Predictions of a model fitted to DFT for materials that may not exist (not calculations).

Task: estimate the ML-HSE06 + SOC result for In0.5Ga0.5As/GaAs on InP(001) (remark: this method failed a lab check).
Answer: conduction-band offset (GaAs minus In0.5Ga0.5As) 0.21 eV

Task: estimate the ML-HSE06 + SOC result for a Zn0.8125Cd0.1875Se/Si0.46875Ge0.53125 heterostructure (substrate: Ge(001)) (remark: this method failed a lab check).
Answer: conduction-band offset (Si0.46875Ge0.53125 minus Zn0.8125Cd0.1875Se) -0.11 eV